Predictions of a model fitted to DFT for real and hypothetical materials (not calculations)

Sr2La3LuZn5PtAu4 in Amm2 by ML-r²SCAN -> mean interband ε2 from 800 to 2500 nm 42.1
Bi3Nb2SrBa4Te13 in R-3m by ML-r2SCAN+rVV10 -> mean interband ε2 from 800 to 2500 nm 5.4
La5IrSn4 in I4/mmm by ML-r2SCAN+rVV10 -> mean interband ε2 from 800 to 2500 nm 28.3
Mn2Pt in Cmcm by ML-r²SCAN -> mean interband ε2 from 800 to 2500 nm 26.1
Pt9Ag2Sn in P4/mmm by ML-r²SCAN -> mean interband ε2 from 800 to 2500 nm 59.1
Ag3CuIn4Y2 in P4/mnc by ML-r²SCAN -> mean interband ε2 from 800 to 2500 nm 31.3
AuSr2GeSi2 in Fmmm by ML-r²SCAN -> mean interband ε2 from 800 to 2500 nm 14.2
MgAlZnGa8 in C2 by ML-r²SCAN -> mean interband ε2 from 800 to 2500 nm 101.7
RuNiScY in P4mm by ML-r²SCAN -> mean interband ε2 from 800 to 2500 nm 44.1
In2AgBa4 in R-3m by ML-r²SCAN -> mean interband ε2 from 800 to 2500 nm 22.7
Pd3La2Si in R-3m by ML-r²SCAN -> mean interband ε2 from 800 to 2500 nm 36.3
In3Ir2La3Ge in P-62m by ML-r²SCAN -> mean interband ε2 from 800 to 2500 nm 35.4
Sc2Fe3Ni3Ge3Ir3Ru4 in P3m1 by ML-r²SCAN -> mean interband ε2 from 800 to 2500 nm 41.9
GeGa3Rh4 in Pmna by ML-r²SCAN -> mean interband ε2 from 800 to 2500 nm 22.2
RhPd2GaV7Nb in P4/mmm by ML-r²SCAN -> mean interband ε2 from 800 to 2500 nm 56.9
In20Bi5Te6Ru4 in I-4 by ML-r2SCAN+rVV10 -> mean interband ε2 from 800 to 2500 nm 21.2
Ir3Ti2Mg in P4/mmm by ML-r²SCAN -> mean interband ε2 from 800 to 2500 nm 25.8
Au5Si in P-1 by ML-r²SCAN -> mean interband ε2 from 800 to 2500 nm 50.2
RhHf2 in I4/mmm by ML-r²SCAN -> mean interband ε2 from 800 to 2500 nm 31.2
Er3Ga11Co18Cu3 in Pm-3n by ML-r²SCAN -> mean interband ε2 from 800 to 2500 nm 38.6
AlTi7Sb4 in C2/m by ML-r²SCAN -> mean interband ε2 from 800 to 2500 nm 35.3
CuSc2Ge in Fm-3m by ML-r²SCAN -> mean interband ε2 from 800 to 2500 nm 20.7
Ga2Ru4Y2Ca in C2/m by ML-r²SCAN -> mean interband ε2 from 800 to 2500 nm 37.1
V2Cu2PdIrTi2 in P-4m2 by ML-r²SCAN -> mean interband ε2 from 800 to 2500 nm 43.8